Estimates for ideal, clean interfaces

a film of Sr2TiO4(001) [I4/mmm] on ThCl4(001) [I4_1/amd] was studied in ML-predicted r2SCAN+rVV10, where its work of separation equals 0.89 J/m².
Within ML-predicted r2SCAN+rVV10, a film of LaMg3(100) [Fm-3m] on Ag2BaSnSe4(001) [I222] (remark: this method failed a lab check: work of separation) is found to have a work of separation of 2.12 J/m².